Output of a DFT surrogate (not simulated directly).

With ML-r2SCAN+rVV10, without spin-orbit coupling, over all directions, we obtain for LiBeSb (F-43m) an electron effective mass m* of 0.4 m_e.

With ML-r2SCAN meta-GGA, we obtain for Zr$_3$Tc$_2$Zn (#123) a bulk elastic modulus of 149 GPa.

With ML-r2SCAN meta-GGA, we obtain for the Ti–Pt antisite pair in Ti$_3$PtAuC$_2$ (#10) (charge: 0) an E$_f$ (close antisite pair) of 2.4 eV.

With ML-r2SCAN+rVV10, quasi-harmonic to first order, we obtain for Cs$_3$As$_2$PSe$_9$ (#11) an average linear CTE at 300 K (r2SCAN) of 27 10⁻⁶/K.

With ML-r2SCAN meta-GGA, we obtain for Cr$_2$Co$_4$Ni$_2$RuRh$_2$ (#99) an elastic shear modulus of 106 GPa.

With ML-HSE06 hybrid DFT, we obtain for the (3$\bar{1}$$\bar{2}$1) surface of Sr$_2$Hf$_7$O$_{16}$ (#148) (from the bulk band edges) an ionisation energy of 7.4 eV.

With ML-r2SCAN+rVV10, we obtain for glassy Te-Sb-S-W (23 at.% Sb, 14 at.% S and 12 at.% W, balance Te) (remark: a learned potential made the glass) a Young's modulus of 24 GPa.

Calculations on non-crystalline Al-Zn (26 at.% Zn, balance Al) with ML-r2SCAN+rVV10 (remark: a learned potential made the glass) yield an E$_{form}$ of 0.0 eV atom⁻¹.

With ML-r2SCAN+rVV10, we obtain for monolayer HfSe2 on Cr(100) an unrelaxed W$_{sep}$ of 2.4 J m⁻².

With ML-r2SCAN+U and HSE06, we obtain for Ca$_3$Fe$_2$(SO$_3$)$_6$ (#43) a static relative permittivity of 9.

With ML-r2SCAN, quasi-harmonic to first order, we obtain for Ti$_3$BN$_2$ (#63) an average linear CTE at 300 K (r2SCAN) of 7 10⁻⁶/K.

With ML-HSE06 hybrid DFT, we obtain for double perovskite La$_2$NiTiO$_6$ a predicted VBM–CBM gap of 4.5 eV.

With ML-r2SCAN meta-GGA, we obtain for Ga and Ti on each other's sites in GaTi3N4 (Pm-3m) (charge: 0) an E$_f$ (close antisite pair) of -0.6 eV.

With ML-r2SCAN+rVV10 with HSE06 band edges, we obtain for rock-salt NbN (100) on CuGaTe$_2$ (110) (remark: this method failed a lab check) a Φ$_{Bn}$ of 0.9 eV.

Calculations on a stack with a mixed oxide of niobium (50%) and tin (50%) between amorphous SiO$_2$ and amorphous HfO$_2$ with ML-r2SCAN meta-GGA (remark: a learned potential made the glass; this method failed a lab check; the HfO2 is largely crystalline) yield a ΔV$_{th}$ of -0.16 V.

With ML-r2SCAN meta-GGA, we obtain for ZrPtCu (#25) a plasma energy of 4.4 eV.